{"compound": "junction between SrZrxHf1−xO3 (x = 0.75) and lead titanate, (001) orientation, at the in-plane lattice constant of BaTiO3", "method": "an ML model of a dielectric-dependent hybrid + SOC", "remark": "this method failed a lab check", "barrier height for holes going from SrZr0.75Hf0.25O3 to PbTiO3 [eV]": -1.60}
{"compound": "NaSbO3/NaTa0.5Sb0.5O3 on SrHf0.25Ti0.75O3(001)", "method": "an ML model of a dielectric-dependent hybrid + SOC", "remark": "this method failed a lab check", "barrier height for holes going from NaSbO3 to NaTa0.5Sb0.5O3 [eV]": -0.11}
{"compound": "junction between barium zirconate and lanthanum lutetium oxide, (001) orientation, at the in-plane lattice constant of SrTiO3", "method": "an ML model of a dielectric-dependent hybrid + SOC", "remark": "this method failed a lab check", "barrier height for holes going from BaZrO3 to LaLuO3 [eV]": -0.85}
{"compound": "PbHfO3/K0.5Ag0.5Ta0.5Nb0.5O3 on NaNbO3(001)", "method": "an ML model of a dielectric-dependent hybrid + SOC", "remark": "this method failed a lab check", "barrier height for holes going from PbHfO3 to K0.5Ag0.5Ta0.5Nb0.5O3 [eV]": 0.56}
{"compound": "junction between SrxCa1−xTiO3 (x = 0.5) and lead titanate, (001) orientation, at the in-plane lattice constant of PbHfO3", "method": "an ML model of a dielectric-dependent hybrid + SOC", "remark": "this method failed a lab check", "barrier height for holes going from Sr0.5Ca0.5TiO3 to PbTiO3 [eV]": -0.71}
{"compound": "junction between SrxPb1−xTiO3 (x = 0.5) and lanthanum scandate, (001) orientation, at the in-plane lattice constant of SrZr0.5Hf0.5O3", "method": "an ML model of a dielectric-dependent hybrid + SOC", "remark": "this method failed a lab check", "barrier height for holes going from Sr0.5Pb0.5TiO3 to LaScO3 [eV]": 0.94}
{"compound": "junction between strontium zirconate and BaHfxSn1−xO3 (x = 0.75), (001) orientation, at the in-plane lattice constant of SrSnO3", "method": "an ML model of a dielectric-dependent hybrid + SOC", "remark": "this method failed a lab check", "barrier height for holes going from SrZrO3 to BaHf0.75Sn0.25O3 [eV]": 0.02}
{"compound": "junction between β-Al1.25In0.5Ga0.25O3 and β-(AlxGa1−x)2O3 (x = 0.375), (001) orientation, at the in-plane lattice constant of β-Al0.5Ga1.5O3", "method": "an ML model of a dielectric-dependent hybrid + SOC", "remark": "this method failed a lab check", "barrier height for holes going from β-Al1.25In0.5Ga0.25O3 to β-Al0.75Ga1.25O3 [eV]": 0.04}
{"compound": "junction between β-Al0.25In0.5Ga1.25O3 and β-(AlxGa1−x)2O3 (x = 0.125), (010) orientation, at the in-plane lattice constant of β-Al1.25Ga0.75O3", "method": "an ML model of a dielectric-dependent hybrid + SOC", "remark": "this method failed a lab check", "barrier height for holes going from β-Al0.25In0.5Ga1.25O3 to β-Al0.25Ga1.75O3 [eV]": 0.20}
{"compound": "junction between β-(AlxGa1−x)2O3 (x = 0.25) and β-Al1.25In0.5Ga0.25O3, (010) orientation, at the in-plane lattice constant of β-Al1.25In0.25Ga0.5O3", "method": "an ML model of a dielectric-dependent hybrid + SOC", "remark": "this method failed a lab check", "barrier height for holes going from β-Al0.5Ga1.5O3 to β-Al1.25In0.5Ga0.25O3 [eV]": 0.19}
{"compound": "junction between lanthanum aluminate and SrHfxSn1−xO3 (x = 0.5), (001) orientation, at the in-plane lattice constant of K0.5Ag0.5Nb0.75Sb0.25O3", "method": "an ML model of a dielectric-dependent hybrid + SOC", "remark": "this method failed a lab check", "barrier height for holes going from LaAlO3 to SrHf0.5Sn0.5O3 [eV]": 0.77}
{"compound": "β-In0.5Ga1.5O3/β-Al1.5In0.5O3 on β-Ga2O3(010)", "method": "an ML model of a dielectric-dependent hybrid + SOC", "remark": "this method failed a lab check", "barrier height for holes going from β-In0.5Ga1.5O3 to β-Al1.5In0.5O3 [eV]": 0.26}
{"compound": "junction between potassium niobate and AgTaxNb1−xO3 (x = 0.25), (001) orientation, at the in-plane lattice constant of KTa0.25Nb0.75O3", "method": "an ML model of a dielectric-dependent hybrid + SOC", "remark": "this method failed a lab check", "barrier height for holes going from KNbO3 to AgTa0.25Nb0.75O3 [eV]": -0.59}
{"compound": "junction between β-Al1.5In0.25Ga0.25O3 and β-(AlxGa1−x)2O3 (x = 0.375), (001) orientation, at the in-plane lattice constant of β-AlGaO3", "method": "an ML model of a dielectric-dependent hybrid + SOC", "remark": "this method failed a lab check", "barrier height for holes going from β-Al1.5In0.25Ga0.25O3 to β-Al0.75Ga1.25O3 [eV]": -0.18}
{"compound": "Sr0.5Pb0.5HfO3/Sr0.5Ca0.5ZrO3 on NdScO3(001)", "method": "an ML model of a dielectric-dependent hybrid + SOC", "remark": "this method failed a lab check", "barrier height for holes going from Sr0.5Pb0.5HfO3 to Sr0.5Ca0.5ZrO3 [eV]": 1.30}
{"compound": "junction between KTaxNb1−xO3 (x = 0.25) and calcium stannate, (001) orientation, at the in-plane lattice constant of KNbO3", "method": "an ML model of a dielectric-dependent hybrid + SOC", "remark": "this method failed a lab check", "barrier height for holes going from KTa0.25Nb0.75O3 to CaSnO3 [eV]": 0.76}
{"compound": "junction between KNbxSb1−xO3 (x = 0.5) and SrZrxTi1−xO3 (x = 0.25), (001) orientation, at the in-plane lattice constant of KTaO3", "method": "an ML model of a dielectric-dependent hybrid + SOC", "remark": "this method failed a lab check", "barrier height for holes going from KNb0.5Sb0.5O3 to SrZr0.25Ti0.75O3 [eV]": -0.40}
{"compound": "junction between β-Al0.75In0.5Ga0.75O3 and β-(InxGa1−x)2O3 (x = 0.25), (−201) orientation, at the in-plane lattice constant of β-Al1.5Ga0.5O3", "method": "an ML model of a dielectric-dependent hybrid + SOC", "remark": "this method failed a lab check", "barrier height for holes going from β-Al0.75In0.5Ga0.75O3 to β-In0.5Ga1.5O3 [eV]": -0.03}
{"compound": "PbZr0.25Ti0.75O3/Na0.5Ag0.5TaO3 on KTaO3(001)", "method": "an ML model of a dielectric-dependent hybrid + SOC", "remark": "this method failed a lab check", "barrier height for holes going from PbZr0.25Ti0.75O3 to Na0.5Ag0.5TaO3 [eV]": 0.62}
{"compound": "LaYO3/Sr0.5Pb0.5Zr0.75Sn0.25O3 on SrTiO3(001)", "method": "an ML model of a dielectric-dependent hybrid + SOC", "remark": "this method failed a lab check", "barrier height for holes going from LaYO3 to Sr0.5Pb0.5Zr0.75Sn0.25O3 [eV]": -0.66}
{"compound": "junction between β-Al0.25In0.25Ga1.5O3 and β-Al0.75In0.5Ga0.75O3, (010) orientation, at the in-plane lattice constant of β-Al0.75Ga1.25O3", "method": "an ML model of a dielectric-dependent hybrid + SOC", "remark": "this method failed a lab check", "barrier height for holes going from β-Al0.25In0.25Ga1.5O3 to β-Al0.75In0.5Ga0.75O3 [eV]": -0.05}
{"compound": "junction between β-AlInxGa1−xO3 (x = 0.25) and β-Ga2O3, (010) orientation, at the in-plane lattice constant of β-Al0.25Ga1.75O3", "method": "an ML model of a dielectric-dependent hybrid + SOC", "remark": "this method failed a lab check", "barrier height for holes going from β-AlIn0.25Ga0.75O3 to β-Ga2O3 [eV]": -0.06}
{"compound": "junction between strontium zirconate and lanthanum indate, (001) orientation, at the in-plane lattice constant of SrHfO3", "method": "an ML model of a dielectric-dependent hybrid + SOC", "remark": "this method failed a lab check", "barrier height for holes going from SrZrO3 to LaInO3 [eV]": -0.69}
{"compound": "junction between LaxBi1−xScO3 (x = 0.5) and lead metastannate, (001) orientation, at the in-plane lattice constant of PrScO3", "method": "an ML model of a dielectric-dependent hybrid + SOC", "remark": "this method failed a lab check", "barrier height for holes going from La0.5Bi0.5ScO3 to PbSnO3 [eV]": 0.18}